Within ML-DD-RSH-CAM, interstitial O in C14H12CdN4O5S2 (C2/c) (remark: further charges may be stable) is found to have a (+/0) charge transition level above the VBM of 1.40 eV.
A P(O) center in Sr4SbPO (I4mm) was studied in ML-r2SCAN+rVV10 with HSE06 band edges (remark: further charges may be stable), where its (+/0) charge transition level above the VBM equals 0.66 eV.
Within ML-HSE06, an As(Si) center in MgGa2SiN4 (I-42m) (remark: further charges may be stable) is found to have a (+/0) charge transition level above the VBM of 3.87 eV.
A Mn(Te) center in Nb2SiTe4 (P21/c) was studied in ML-r2SCAN+rVV10 with HSE06 band edges (remark: further charges may be stable), where its (+/0) charge transition level above the VBM equals 0.01 eV.
Within ML-HSE06, a Sc(Mg) center in SrMgO2 (I41/amd) (remark: further charges may be stable) is found to have a (+/0) charge transition level above the VBM of 4.65 eV.
A S(Se) center in bismuth oxyselenide (C2/c) was studied in ML-r2SCAN+rVV10 with HSE06 band edges (remark: further charges may be stable), where its (+/0) charge transition level above the VBM equals 0.25 eV.
F vacancy in Mg4Si2O7F2 (P21/c) was studied in ML-r2SCAN with HSE06 band edges (remark: further charges may be stable), where its (+/0) charge transition level above the VBM equals 4.88 eV.
A F(Te) center in YPaTe4 (R-3m) was studied in ML-HSE06 (remark: further charges may be stable), where its (+/0) charge transition level above the VBM equals 0.77 eV.
A Va(O) center in In2Ag3RhO6 (C2/m) was studied in ML-r2SCAN with HSE06 band edges (remark: further charges may be stable), where its (+/0) charge transition level above the VBM equals 0.80 eV.
A Mg(Ga) center in Lu2Ga6Cu6Te3S12 (C2) was studied in ML-r2SCAN with HSE06 band edges (remark: further charges may be stable), where its (+/0) charge transition level above the VBM equals 0.02 eV.
A Tb(Cd) center in Cu2CdSiTe2S2 (Fmm2) was studied in ML-r2SCAN with HSE06 band edges (remark: further charges may be stable; 4f levels left out), where its (+/0) charge transition level above the VBM equals 1.13 eV.
Pd on Mg's site in MgHgSe2 (P-4m2) was studied in ML-HSE06 (remark: further charges may be stable), where its (+/0) charge transition level above the VBM equals 0.36 eV.
Within ML-r2SCAN with HSE06 band edges, Ni on Ga's site in MgGa2S4 (Fddd) (remark: further charges may be stable) is found to have a (+/0) charge transition level above the VBM of 0.54 eV.
Within ML-r2SCAN+rVV10 with HSE06 band edges, a Va(Bi) center in HgLa2Bi2 (P-3m1) (remark: further charges may be stable) is found to have a (+/0) charge transition level above the VBM of 0.33 eV.
A Br(i) center in elpasolite Cs2NaErBr6 was studied in ML-HSE06 (remark: further charges may be stable; 4f levels left out), where its (+/0) charge transition level above the VBM equals 1.54 eV.
Within ML-r2SCAN with HSE06 band edges, a S(O) center in K3La2YO6 (C2/m) (remark: further charges may be stable) is found to have a (+/0) charge transition level above the VBM of 1.00 eV.
Within ML-HSE06, a Se(P) center in MgP2 (P43212) (remark: further charges may be stable) is found to have a (+/0) charge transition level above the VBM of 1.54 eV.
Within ML-r2SCAN with HSE06 band edges, a H(i) center in BiBaSe (P21/c) (remark: further charges may be stable) is found to have a (+/0) charge transition level above the VBM of 0.45 eV.
Within ML-r2SCAN+rVV10 with HSE06 band edges, a F(O) center in Sr4As2O (I4/mmm) (remark: further charges may be stable) is found to have a (+/0) charge transition level above the VBM of 1.83 eV.
A W(Nb) center in wolframite indium orthoniobate was studied in ML-HSE06 (remark: further charges may be stable), where its (+/0) charge transition level above the VBM equals 3.86 eV.
Within ML-HSE06, a Sn(Cd) center in CdZn3S4 (P-43m) (remark: further charges may be stable) is found to have a (+/0) charge transition level above the VBM of 1.96 eV.
S on P's site in CaCuP (P63/mmc) was studied in ML-HSE06 (remark: further charges may be stable), where its (+/0) charge transition level above the VBM equals 0.40 eV.
In on Cd's site in Cu2CdGeS2O2 (C2) was studied in ML-r2SCAN+rVV10 with HSE06 band edges (remark: further charges may be stable), where its (+/0) charge transition level above the VBM equals 1.29 eV.
A Se(Zn) center in Zn5TeSe4 (I-4) was studied in ML-HSE06 (remark: further charges may be stable), where its (+/0) charge transition level above the VBM equals 0.49 eV.